TlCoNpS3 [Cmcm] by ML-r²SCAN -> predicted band gap 0.3 eV